ML-r2SCAN predicts that double perovskite La2ZnRhO6 has a bulk modulus of 167 GPa.